Estimates for ideal, clean interfaces

| Crystal | Functional | Remark | Work of separation [J m⁻²] |
|---|---|---|---|
| Fm-3m HoS(100) on R-3m KBiS2(10-14) | ML-estimated r²SCAN+rVV10 | this method failed a lab check: work of separation | 0.84 |
| cubic YbHg(110)/4H SiC(11-20) junction | ML-estimated r²SCAN+rVV10 | this method failed a lab check: work of separation | 2.19 |